Estimates, from a fitted model

For each compound: ML-estimated compression modulus [GPa]; ML-estimated Debye temperature [K]
In7Se10, 30.6 178
Nb0.37Sb0.63B2, 137 533
Pt2N, 262 254
NiH7C5S2ClO4 (Pna21), 14.7 288
Cs4ZnAs14, 16.4 161
CaTi0.36Si1.64O5, 117 624
V0.97Sb1.9Bi0.1, 86 253
Er2Zr2O7, 171 515